Estimated by a model fitted to DFT

* corundum (Al2O3), Mn-Se pair (Mn(i)–Se(O)): ML-estimated HSE06 pair binding energy (neutral defects, positive if bound) 0.38 eV
* monoclinic HfO2 (P21/c), Ca on Hf's site next to Ca on Hf's site: estimated HSE06 pair binding energy (neutral defects, positive if bound) 0.58 eV
* diamond cubic Si (Fd-3m), Cl on Si's site next to interstitial Cu: surrogate HSE06 pair binding energy (Cl(Si)^{+} + Cu(i)^{+} → (Cl(Si)–Cu(i))^{2+}, positive if bound) 0.6 eV
* 4H-SiC (P63mc), vacancy of Si next to interstitial Ni: ML-estimated HSE06 pair binding energy (V(Si)^{0} + Ni(i)^{0} → (V(Si)–Ni(i))^{0}, positive if bound) 3.08 eV
* monoclinic GaInO4Zn (P2/m, no. 10), Na-Hf pair (Na(In)–Hf(Zn)), alloy in an ordered configuration: estimated HSE06 pair binding energy (Fermi energy at the conduction band edge, positive if bound) 1.37 eV
* wurtzite AlN (P63mc), Zn on Al's site next to interstitial O: estimated HSE06 pair binding energy (Zn(Al)^{0} + O(i)^{0} → (Zn(Al)–O(i))^{0}, positive if bound) 0.65 eV
* monoclinic HfO4Zr (Pc, no. 7), Li-La pair (Li(i)–La(Zr)), alloy in an ordered configuration: surrogate HSE06 pair binding energy (Fermi energy at mid-gap, positive if bound) 0.25 eV
* β-Ga2O3, K-vacancy pair (K(i)–V(O)): ML-predicted HSE06 pair binding energy (Fermi energy at mid-gap, positive if bound) -0.49 eV
* monoclinic ZrO2 (P21/c), Na on Zr's site next to P on Zr's site: ML-estimated HSE06 pair binding energy (Na(Zr)^{-} + P(Zr)^{2+} → (Na(Zr)–P(Zr))^{+}, positive if bound) 1.33 eV
* wurtzite GaN, vacancy-Na pair (V(Ga)–Na(Ga)): ML-HSE06 pair binding energy (neutral defects, positive if bound) 2.47 eV
* wurtzite OZn (P63mc, no. 186), Cl-Sn pair (Cl(i)–Sn(Zn)): estimated HSE06 pair binding energy (neutral defects, positive if bound) 0.06 eV
* hexagonal La2O3, vacancy-Fe pair (V(La)–Fe(La)): ML-estimated HSE06 pair binding energy (Fe(La)^{0} + V(La)^{3-} → (Fe(La)–V(La))^{3-}, positive if bound) 0.25 eV